Machine-learning estimates, not calculations

At the ML-estimated r2SCAN+rVV10 level, NdSF(001) [P4/nmm] grown on PbTe(100) [Fm-3m] shows a separation work of 0.4 J m-2. At the ML-estimated r2SCAN+rVV10 level, LaSn3(110) [Pm-3m] grown on TaIr3(111) [Pm-3m] shows a separation work of 2.9 J m-2. According to ML-estimated r2SCAN+rVV10, TaTe4(110) [P4/mcc] grown on Pt(111) [Fm-3m] has a separation work of 1.6 J m-2. At the ML-estimated r2SCAN+rVV10 level, Rh(100) [Fm-3m] grown on ZrB12(100) [Fm-3m] shows a separation work of 5.5 J m-2. According to ML-estimated r2SCAN+rVV10, I41md NbP(001) on Fd-3m ScNi2(110) has a separation work of 4.7 J m-2. At the ML-estimated r2SCAN+rVV10 level, TaO2(101) [P42/mnm] grown on TiTe2(0001) [P-3m1] shows a separation work of 0.7 J m-2. At the ML-estimated r2SCAN+rVV10 level, TiSi2(001) [Fddd] grown on KNO3(11-20) [R3m] (remark: this method failed a lab check: work of separation) shows a separation work of 1.3 J m-2. According to ML-estimated r2SCAN+rVV10, Mo(110) [Im-3m] grown on Re(10-10) [P63/mmc] has a separation work of 5.7 J m-2. At the ML-estimated r2SCAN+rVV10 level, Ag(111) [Fm-3m] grown on MgBe2N2(0001) [P-3m1] (remark: this method failed a lab check: work of separation) shows a separation work of 1.1 J m-2. According to ML-estimated r2SCAN+rVV10, Fm-3m GeTe(110) on Pbcn Rh2O3(001) has a separation work of 1.4 J m-2. According to ML-estimated r2SCAN+rVV10, Pm-3m VRh3(100) on P63/mmc ZrNi3(10-10) has a separation work of 5.1 J m-2. At the ML-estimated r2SCAN+rVV10 level, SrRuO3(010) [Pnma] grown on TiP2S6(100) [Fdd2] (remark: this method failed a lab check: work of separation) shows a separation work of 0.6 J m-2. According to ML-estimated r2SCAN+rVV10, I4/mmm WSi2(001) on Fd-3m Si(111) (remark: this method failed a lab check: work of separation) has a separation work of 2.9 J m-2. At the ML-estimated r2SCAN+rVV10 level, P4/mbm V3B2(110) on Pm-3m Ni3Ge(110) shows a separation work of 5.5 J m-2. At the ML-estimated r2SCAN+rVV10 level, P6422 TaSi2(10-11) on P-3m1 ZrTe2(0001) shows a separation work of 0.8 J m-2. According to ML-estimated r2SCAN+rVV10, NbGa3(001) [I4/mmm] grown on HfMo2(111) [Fd-3m] has a separation work of 4.6 J m-2.